At the ML-r2SCAN+rVV10 level, amorphous SiO$_2$–Nb$_2$O$_5$–P$_2$O$_5$ (68.4 mol% SiO$_2$, 22.4 mol% Nb$_2$O$_5$, 9.2 mol% P$_2$O$_5$) (remark: a learned potential made the glass) shows a Young's modulus of 58 GPa.

According to ML-r2SCAN+rVV10, amorphous B$_{84}$H$_6$Si$_{10}$ (mass density 1.985 g cm⁻³) (remark: a learned potential made the glass) has a Young's modulus of 189 GPa.